Crystal  Theory  Remark  Barrier height Φ_Bn [eV]
YB₁₂(110) on top of BaO(100)  ML-r2SCAN+rVV10 with HSE06 band edges  this method failed a lab check  0.2
RuO₂(110) on top of AgTcO₄(001)  ML-r2SCAN+rVV10 with HSE06 band edges  this method failed a lab check  0.7
MnAl(001) on top of Gd₃GaO₆(110)  ML-r2SCAN+rVV10 with HSE06 band edges  this method failed a lab check; 4f levels left out  1.4
PrMg₂(100) on top of AuI(001)  ML-r2SCAN+rVV10 with HSE06 band edges  this method failed a lab check; 4f levels left out  1.3
ZrGe(010) on top of AlF₃(011̄2)  ML-r2SCAN+rVV10 with HSE06 band edges  this method failed a lab check  2.5
Al(111) on top of ZnSb₂O₆(100), fit 3  ML-r2SCAN+rVV10 with HSE06 band edges  this method failed a lab check  -0.6
PtCoO₂(112̄0) on top of tetragonal PbTiO₃(210)  ML-r2SCAN+rVV10 with HSE06 band edges  this method failed a lab check  1.3
Gd₂BiO₂(101) on top of SrTe(100)  ML-r2SCAN+rVV10 with HSE06 band edges  this method failed a lab check; 4f levels left out  0.8
Pnnm CuSe2(010) on Fm-3m Rb2S(111)  ML-r2SCAN+rVV10 with HSE06 band edges  this method failed a lab check  2.5
TaB₂(101̄1) on top of AgAlSe₂(101)  ML-r2SCAN+rVV10 with HSE06 band edges  this method failed a lab check  0.9
Pm-3m CoAl(110) on R3m Sb2TeSe2(0001)  ML-r2SCAN+rVV10 with HSE06 band edges  this method failed a lab check  -0.1
Pm-3m AuZn(110) on I-42d CuAlTe2(001), fit 2  ML-r2SCAN+rVV10 with HSE06 band edges  this method failed a lab check  1.6
Pnnm CuSe2(001) on F-43m InAs(110)  ML-r2SCAN+rVV10 with HSE06 band edges  this method failed a lab check  -0.2
Nb₂AlC(0001) on top of CoAl₂O₄(110), fit 2  ML-r2SCAN+rVV10 with HSE06 band edges  this method failed a lab check  2.6
P63/mcm Hf5Al3N(10-10) on R-3c InF3(0001)  ML-r2SCAN+rVV10 with HSE06 band edges  this method failed a lab check  0.2
Pm-3n Nb3Te(110) on Fd-3m Ca2Ta2O7(110)  ML-r2SCAN+rVV10 with HSE06 band edges  this method failed a lab check  0.9